# Properties predicted by machine learning for possibly hypothetical materials

[ML-r2SCAN+rVV10 with HSE06 band edges] Cr2AlC(0001) deposited on RbBr(110), coincidence cell 2 (remark: this method failed a lab check): electron barrier = 1.01 eV
[ML-hybrid DFT (HSE06)] glassy Se62Si24Ga14 (remark: a learned potential made the glass): estimated gap without tail states = 2.69 eV
[ML-DFT (r2SCAN)] Pt3Tl2Se2 in No. 166: bulk modulus = 58 GPa
[ML-hybrid DFT (HSE06)] BaLiSc4InSe9 in P21/m, Gd on Li's site (remark: further charges may be stable; 4f levels left out): transition level above valence band (+1/0) = 1.62 eV